Estimates, from a fitted model

# ML-estimated optical dielectric constant; ML-estimated volume per atom [Å^3]
lithium europium arsenide (LiEuAs) (Pnma, #62): 10 23
Co2O3 (R-3c): 9 8.8
neodymium hafnium oxide (NdHfO$_{3}$): 4.6 13.5
MnBi$_{0.2}$Sb$_{1.8}$Te$_{4}$: 30 30
hafnium yttrium oxide (Hf$_{0.4}$Y$_{0.6}$O$_{1.9}$): 4.0 12.9
Sr$_{5}$Ta$_{2}$Si$_{15}$O$_{21}$: 4.6 14.9
Ba3MnNb8O24: 5.1 13.2
hafnium yttrium oxide (Hf$_{0.9}$Y$_{0.1}$O$_{1.9}$): 4.4 11.6
scandium nickel oxide (Sc$_{2}$NiO$_{4}$): 4.1 11.3
sodium lithium cobalt oxide (Na$_{0.63}$Li$_{0.07}$CoO$_{2}$): 5.0 10.6
Al$_{0.64}$Sn$_{0.026}$In$_{0.104}$Ga$_{0.23}$C (P6$_{3}$mc, #186): 7.1 12.1
Sr2V2Cr7SbO19: 5.2 10.9
Dy$_{3}$Sc$_{3}$Nb$_{3}$GaO$_{18}$: 4.5 12.0
calcium manganese tin oxide (CaMn$_{3}$Sn$_{4}$O$_{12}$): 4.1 11.8
Pb0.11Sn0.89Te: 45 32
Mg2Al12Ba2O22: 2.7 12.7
dysprosium copper oxide (Dy$_{2}$CuO$_{4}$): 5.8 12.4
Si$_{0.9}$Pb$_{0.1}$O$_{2}$: 2.6 12.9
magnesium tantalum lead oxide (MgTa$_{2}$Pb$_{3}$O$_{9}$) (Pm$\bar{3}$m, #221): 5.7 13.3
BeSiP2: 9 16.5
neodymium chromium oxide (NdCr$_{3}$O$_{6}$): 5.0 10.9
Ba$_{2}$MnS$_{2.92}$O$_{0.08}$: 4.9 27
rubidium zinc chloride (RbZnCl$_{3}$) (Pm$\bar{3}$m, #221): 3.0 25
CuBr$_{0.8}$P$_{0.2}$: 5.4 21
Si$_{0.96}$Ge$_{0.04}$S$_{2}$: 4.4 24
sodium vanadium fluoride (NaVF$_{3}$) (Pm$\bar{3}$m, #221): 2.1 12.3
strontium magnesium molybdenum oxide (SrMgMo$_{3}$O$_{8}$): 5.7 11.8
Cd0.4Ni0.6F2: 2.3 12.1
europium lanthanum neodymium oxide (Eu$_{0.03}$La$_{0.97}$NdO$_{3}$): 4.3 16.1
K$_{6}$Sm$_{2}$Te$_{3}$Se$_{3}$: 4.5 36
LiSbS3: 6.7 22
Y$_{2}$Se$_{2}$Te: 7.2 30